# Properties predicted by machine learning for real and hypothetical materials (not first-principles results)

## CdGaAsO (R3m, rhombohedral), temperature: 300 K
ML-r²SCAN results
phonon thermal conductivity of the isotopically pure crystal: 11.1 W m⁻¹ K⁻¹

## tetragonal TiAl (101) contact on rhombohedral double perovskite Ba₂BiSbO₆ (101̄4)
ML-r²SCAN+rVV10 with HSE06 band edges results
remark: this method failed a lab check
electron barrier height: 0.67 eV

## Mg₅Te₄Se (P3m1, trigonal), neutral Mg vacancy, μ_Mg at the Mg-rich limit
ML-r²SCAN+rVV10 results
E_f: 4.24 eV

## SrCo (R3̄m, rhombohedral)
ML-r²SCAN results
predicted E_g: 0.00 eV

## Al₂Fe₃P₅O₂₀ (R3̄m, rhombohedral), (0001) facet
ML-r²SCAN+U results
IP: 7.74 eV

## monoclinic TaAs₂ (201̄) contact on monoclinic Ag₂SiS₃ (001)
ML-r²SCAN+rVV10 with HSE06 band edges results
remark: this method failed a lab check
electron barrier height: 1.48 eV

## Ba3SbAs (Pmmn)
ML-r²SCAN+rVV10 results
hole eff. mass: 0.77 m₀

## La₀.₅Bi₀.₅ScO₃–Sr₀.₅Pb₀.₅HfO₃ heterointerface, (001) orientation, at the in-plane lattice constant of Sr₀.₅Pb₀.₅TiO₃
an ML model of a dielectric-dependent hybrid + spin-orbit coupling results
remark: this method failed a lab check
ΔE_c (Sr₀.₅Pb₀.₅HfO₃ relative to La₀.₅Bi₀.₅ScO₃): 0.09 eV